1. HfMn6Sb6 (space group P6/mmm), Hf and Sb on each other's sites, charge: 0: ML-r²SCAN antisite pair formation energy (nearby sites) 2.09 eV
2. YBi2O4Cl (space group P4/mmm), Bi and Y on each other's sites, charge: 0: ML-r²SCAN antisite pair formation energy (nearby sites) 0.90 eV
3. CrFe14Ga (space group Cmmm), Cr and Fe on each other's sites, charge: 0: ML-r²SCAN antisite pair formation energy (nearby sites) -0.26 eV
4. Co20CuAl2B6 (space group Fm-3m), Co and Al on each other's sites, charge: 0: ML-r²SCAN antisite pair formation energy (nearby sites) 0.19 eV
5. Y3In2Al3Se12 (space group Ia-3d), Al and In on each other's sites, charge: 0: ML-r²SCAN antisite pair formation energy (nearby sites) 0.50 eV
6. HfAg2Si3 (space group C2/m), single Ag ↔ Hf site swap, charge: 0: ML-r²SCAN antisite pair formation energy (nearby sites) 1.36 eV
7. BaCaS2 (space group Pmmn), S and Ca on each other's sites, charge: 0: ML-r²SCAN antisite pair formation energy (nearby sites) 6.82 eV
8. Ba3Si2P4 (space group C2/c), P and Ba on each other's sites, charge: 0: ML-r²SCAN antisite pair formation energy (nearby sites) 4.43 eV
9. PbCu2CdLa2S6 (space group Imma), single Cu ↔ Cd site swap, charge: 0: ML-r²SCAN antisite pair formation energy (nearby sites) 0.44 eV
10. CuFe4Mg (space group F-43m), single Cu ↔ Mg site swap, charge: 0: ML-r²SCAN antisite pair formation energy (nearby sites) 0.10 eV
11. Ca2PO4 (space group Pna2_1), single P ↔ Ca site swap, charge: 0: ML-r²SCAN antisite pair formation energy (nearby sites) 4.71 eV
12. Ir5In4AlSc2 (space group P-3m1), single Ir ↔ Sc site swap, charge: 0: ML-r²SCAN antisite pair formation energy (nearby sites) 2.31 eV
13. Cr3Al2CuSe8 (space group R3m), single Cu ↔ Al site swap, charge: 0: ML-r²SCAN antisite pair formation energy (nearby sites) 0.59 eV
14. Sc2Gd2BaO7 (space group P4_2/mnm), single Sc ↔ Gd site swap, charge: 0: ML-r²SCAN antisite pair formation energy (nearby sites) 1.07 eV
15. Mn2La4Ba2O11 (space group P-1), single La ↔ Mn site swap, charge: 0: ML-r²SCAN+U antisite pair formation energy (nearby sites) 2.48 eV
16. SnCdAg2S4 (space group I-4), single Ag ↔ Cd site swap, charge: 0: ML-r²SCAN antisite pair formation energy (nearby sites) 0.27 eV